Q: What does ML-DFT-HSE06 give for Ca3Ga4AlSi3BP12 [No. 7]?
A: The estimated energy band gap is 1.70 eV.